Properties predicted by machine learning (not calculations):

| compound | functional | remark | electron barrier height [eV] |
|---|---|---|---|
| single-layer Bi₂Se₃/Ta(111) interface | ML-r²SCAN+rVV10 with HSE06 band edges | this method failed a lab check | -0.42 |